Sr4SbAsO (I4mm), C on As's site
functional: ML-r²SCAN+rVV10 with HSE06 band edges
remark: further charges may be stable
(1+/0) CTL above the VBM: 0.41 eV

orthorhombic yttrium cadmium selenide (Y2CdSe4) (Pnma, No. 62), Y_Se
functional: ML-DD-RSH-CAM
remark: further charges may be stable
(1+/0) CTL above the VBM: 2.57 eV